Calculated results with some random noise added

- monoclinic ZrO2, La-Y pair (La(Zr)–Y(Zr)): approximate DFT-HSE06 binding energy of the complex (positive means attraction) for La(Zr)^0 + Y(Zr)^0 -> (La(Zr)-Y(Zr))^0 1.3 eV
- rutile GeO2 (No. 136), F-Ga pair (F(O)–Ga(Ge)): approximate DFT-HSE06 binding energy of the complex (positive means attraction) for F(O)^+ + Ga(Ge)^- -> (F(O)-Ga(Ge))^0 0.37 eV
- monoclinic HfO2, S-Cu pair (S(O)–Cu(i)): approximate DFT-HSE06 (remark: the host may rearrange around S_O–Cu_i(+8); S_O–Cu_i(+8) may not be converged; the host may rearrange around S_O(+6); S_O(+6) may not be converged; a level of S_O–Cu_i may be missing) binding energy of the complex (positive means attraction) for S(O)^6+ + Cu(i)^2+ -> (S(O)-Cu(i))^8+ -2.31 eV
- zincblende GaAs (No. 216), Cu-Se pair (Cu(Ga)–Se(As)): approximate DFT-HSE06 binding energy of the complex (positive means attraction) for neutral pair from neutral constituents 1.81 eV
- wurtzite ZnO (No. 186), Na-Na pair (Na(Zn)–Na(Zn)): approximate DFT-HSE06 (remark: a level of Na_Zn may be missing) binding energy of the complex (positive means attraction) for Na(Zn)^- + Na(Zn)^- + h⁺ -> (Na(Zn)-Na(Zn))^- 0.73 eV
- bixbyite In2O3 (No. 206), F-N pair (F(O)–N(O)): approximate DFT-HSE06 (remark: F_O–N_O(+5) may not be converged) binding energy of the complex (positive means attraction) for F(O)^+ + N(O)^4+ -> (F(O)-N(O))^5+ -1.37 eV
- MgO (Fm-3m), Al on Mg's site next to Na on Mg's site: approximate DFT-HSE06 binding energy of the complex (positive means attraction) for Al(Mg)^+ + Na(Mg)^- -> (Al(Mg)-Na(Mg))^0 0.27 eV
- diamond cubic Si, Au-N pair (Au(Si)–N(Si)): approximate DFT-HSE06 binding energy of the complex (positive means attraction) for Au(Si)^0 + N(Si)^0 -> (Au(Si)-N(Si))^0 1.74 eV
- alpha-quartz SiO2, N-N pair (N(O)–N(O)): approximate DFT-HSE06 (remark: the host may rearrange around N_O–N_O(+3); N_O–N_O(+3) may not be converged) binding energy of the complex (positive means attraction) for p-type limit, EF = Ev 2.63 eV
- wurtzite GaN, C-Fe pair (C(Ga)–Fe(Ga)): approximate DFT-HSE06 binding energy of the complex (positive means attraction) for C(Ga)^2+ + Fe(Ga)^0 -> (C(Ga)-Fe(Ga))^2+ 0.63 eV
- CuAu-I ordered GaInAs2 (No. 115), Be-Be pair (Be(Ga)–Be(Ga)), ordered alloy: approximate DFT-HSE06 (remark: Be_Ga–Be_Ga(-2) can rearrange into a lower defect) binding energy of the complex (positive means attraction) for Be(Ga)^- + Be(Ga)^- -> (Be(Ga)-Be(Ga))^2- -0.39 eV
- beta-Ga2O3, N-S pair (N(O)–S(O)): approximate DFT-HSE06 binding energy of the complex (positive means attraction) for N(O)^- + S(O)^0 -> (N(O)-S(O))^- 0.13 eV
- α-Al2O3, C-Hf pair (C(O)–Hf(Al)): approximate DFT-HSE06 (remark: C_O–Hf_Al(-3) has rearranged away from the named sites; the host may rearrange around C_O–Hf_Al(-3); some electrons of Hf_Al(-2) may be the host's own) binding energy of the complex (positive means attraction) for n-type limit, EF = Ec 0.35 eV
- 4H-SiC (P63mc), Mg on Si's site next to interstitial O: approximate DFT-HSE06 binding energy of the complex (positive means attraction) for Mg(Si)^2- + O(i)^0 -> (Mg(Si)-O(i))^2- 0.12 eV
- rhombohedral AlLaO3, Ca-N pair (Ca(La)–N(O)): approximate DFT-HSE06 binding energy of the complex (positive means attraction) for Ca(La)^- + N(O)^0 -> (Ca(La)-N(O))^- 0.17 eV
- diamond-cubic Ge (No. 227), Ga-Sn pair (Ga(Ge)–Sn(Ge)): approximate DFT-HSE06 binding energy of the complex (positive means attraction) for neutral pair from neutral constituents -0.24 eV
- 2H-WSe2 (No. 194), Cl-O pair (Cl(Se)–O(Se)): approximate DFT-HSE06 binding energy of the complex (positive means attraction) for n-type limit, EF = Ec 0.21 eV
- A-La2O3, Zr-vacancy pair (Zr(La)–Vac(La)): approximate DFT-HSE06 (remark: the host may rearrange around Zr_La–v_La(-4); Zr_La–v_La(-4) may not be converged) binding energy of the complex (positive means attraction) for n-type limit, EF = Ec -0.09 eV
- zircon-type ZrSiO4, La-N pair (La(Zr)–N(O)): approximate DFT-HSE06 binding energy of the complex (positive means attraction) for neutral pair from neutral constituents 1.4 eV
- wurtzite AlN (P63mc), Sc on Al's site next to Ti on Al's site: approximate DFT-HSE06 binding energy of the complex (positive means attraction) for EF = Ev + Eg/2 0.03 eV
- HfZrO4 (Pc), N on O's site next to Sr on Hf's site, an ordered alloy: approximate DFT-HSE06 binding energy of the complex (positive means attraction) for N(O)^- + Sr(Hf)^2- -> (N(O)-Sr(Hf))^3- -0.78 eV
- cubic Sc2O3 (No. 206), oxygen–scandium divacancy (Vac(O)–Vac(Sc)): approximate DFT-HSE06 binding energy of the complex (positive means attraction) for Vac(O)^2+ + Vac(Sc)^3- -> (Vac(O)-Vac(Sc))^- 2.46 eV
- cubic CdTe, cadmium–tellurium divacancy (Vac(Cd)–Vac(Te)): approximate DFT-HSE06 binding energy of the complex (positive means attraction) for p-type limit, EF = Ev 0.81 eV
- C (Fd-3m), Be on C's site next to Si on C's site: approximate DFT-HSE06 binding energy of the complex (positive means attraction) for Be(C)^2- + Si(C)^0 -> (Be(C)-Si(C))^2- -1.76 eV
- rutile TiO2, Mg-H pair (Mg(Ti)–H(i)): approximate DFT-HSE06 (remark: sensitive to the host's soft mode; the host may rearrange around Mg_Ti–H_i(+2)) binding energy of the complex (positive means attraction) for Mg(Ti)^0 + H(i)^+ + h⁺ -> (Mg(Ti)-H(i))^2+ 0.12 eV
- rutile SnO2 (P42/mnm), N on O's site next to a vacancy of O: approximate DFT-HSE06 binding energy of the complex (positive means attraction) for N(O)^0 + Vac(O)^2+ -> (N(O)-Vac(O))^2+ -0.12 eV
- fluorite CaF2, La-F pair (La(Ca)–F(i)): approximate DFT-HSE06 binding energy of the complex (positive means attraction) for La(Ca)^+ + F(i)^- -> (La(Ca)-F(i))^0 0.91 eV
- zinc-blende InP (F-43m), Mg on In's site next to a vacancy of In: approximate DFT-HSE06 (remark: Mg_In–v_In(0) can rearrange into a lower defect; the host may rearrange around Mg_In–v_In(0); Mg_In–v_In can rearrange into a lower defect; v_In(0) can rearrange into a lower defect; the host may rearrange around v_In(0); v_In can rearrange into a lower defect) binding energy of the complex (positive means attraction) for neutral pair from neutral constituents 1.9 eV
- cubic Y2O3 (No. 206), Al-Ge pair (Al(Y)–Ge(Y)): approximate DFT-HSE06 (remark: some electrons of Al_Y–Ge_Y(-5) may be the host's own; Al_Y–Ge_Y(-5) may not be converged; some electrons of Ge_Y(-3) may be the host's own) binding energy of the complex (positive means attraction) for Al(Y)^- + Ge(Y)^3- + e⁻ -> (Al(Y)-Ge(Y))^5- 0.6 eV